Values estimated by a neural network (not calculations)

- Cu3Te2 (Cmcm), (110) face: an ML model of the study of adsorption in HSE06 (starting from r2SCAN+rVV10's structures) HSE06 adsorption energy of S 0.35 eV
- CoAl (cobalt monoaluminide) (Cmcm), (010) face: ML-RPBE sulfur adsorption energy calculated with the RPBE functional -1.55 eV
- GeNi2 (Immm), (101) surface: ML-RPBE nitrogen adsorption energy calculated with the RPBE functional 0.68 eV
- YTh2CO2 (P-3m1), (0001) face: an ML model of the study of adsorption in HSE06 (starting from r2SCAN's structures) HSE06 adsorption energy of H -1.09 eV
- La6GeN4 (Cmcm), (130) face: an ML model of the study of adsorption in HSE06+D4 (starting from r2SCAN+rVV10's structures) energy of adsorption of oxygen from D4-corrected HSE06 -2.83 eV
- MgVCe4O12 (Cmmm), (010) face: ML-RPBE hydrogen adsorption energy calculated with the RPBE functional -1.76 eV
- ZnPd2Ru3O12 (Cmm2), (010) face: ML-r2SCAN energy of adsorption of H2O (r²SCAN meta-GGA) -1.12 eV
- SrCa3SnSi (P2_1/m), (10-1) face: an ML model of the study of adsorption in HSE06 (starting from r2SCAN's structures) HSE06 adsorption energy of H -0.42 eV
- Ta3Ti3Te4S (P6_3), (11-20) face: ML-RPBE sulfur adsorption energy calculated with the RPBE functional -2.28 eV
- Ga4La2O9 (Pbam), (010) face: an ML model of the study of adsorption in HSE06 (starting from r2SCAN's structures) HSE06 adsorption energy of H 0.48 eV
- VMo2O8 (C2/m), (10-1) face: ML-RPBE oxygen adsorption energy calculated with the RPBE functional 2.10 eV
- SrIr3Ga2 (P6/mmm), (21-30) face: ML-BEEF-vdW, on RPBE's structures adsorption energy ΔE_ads of OH calculated with the BEEF-vdW functional -0.87 eV
- GeAl2 (Cmcm), (100) surface: ML-RPBE RPBE adsorption energy of OH -0.76 eV
- ScMgAu2Ga2 (P-6m2), (0001) surface: ML-r2SCAN r²SCAN adsorption energy of H -0.11 eV
- RhSc (P4/mmm), (001) face: an ML model of the study of adsorption in HSE06+D4 (starting from r2SCAN's structures) OH adsorption energy (HSE06+D4) -2.07 eV
- PdCu (P4/mmm), (101) surface: ML-BEEF-vdW, on RPBE's structures S adsorption energy (BEEF-vdW) -1.22 eV